Machine-learning estimates (not calculations)

Ta₂CuAl₃ (R-3m, rhombohedral), (10-11) facet | ML-RPBE | adsorption energy of CO by RPBE: -1.79 eV
KTaO3 (C2/m), Ni on Ta's site, in the growth that favours it most | ML-r²SCAN with HSE06 band edges (remark: further charges may be stable) | formation energy with Fermi level in mid gap: 1.83 eV
AlₓGa₁₋ₓAs (x = 0.3125)/AlAs₁₋ₓSbₓ (x = 0.625) heterostructure, coherently strained to (001)-oriented GaAs | ML-HSE06 + SOC (remark: this method failed a lab check) | hole barrier from the first layer into the second: -0.58 eV
Rh₄Al₃Bi (P4/mmm, tetragonal) | ML-HSE06 hybrid DFT | predicted band gap: 0.00 eV